Machine-learning estimates, not calculations

Q: What does estimated HSE06 give for the Ba_Hf-Ni_i complex in monoclinic HfO2?
A: The energy gain upon Ba_Hf(-2) + Ni_i(+1) → Ba_Hf–Ni_i(-1) is 0.92 eV.